Neural-network predictions for materials that may not exist

Calculations on ZnO(000-1) contacted by Sr5Ge3 with ML-r²SCAN yield an interfacial energy γ of -1.6 J m-2.